Learned estimates of DFT results for known or invented materials (not first-principles results):

Compound; Space group; Method; Incompressibility [GPa]
Be2SSe; Pbam, No. 55; ML-r2SCAN+rVV10; 84
Tb2Ca2S5; Pmna, No. 53; ML-r2SCAN+rVV10; 68
Y4Ni2Hf; I4/mmm, No. 139; ML-DFT (r2SCAN); 66
SrYAc2SbTe3; P4/mmm; ML-r2SCAN+rVV10; 53
Au28Ru14Ag8Cd3; P4/nmm, No. 129; ML-DFT (r2SCAN); 153
AuMgGaTe3; P21/m, No. 11; ML-r2SCAN+rVV10; 35.9
CaNaSiB3; R-3m, No. 166; ML-DFT (r2SCAN); 61
AgPd2Sc; P4/mmm, No. 123; ML-DFT (r2SCAN); 139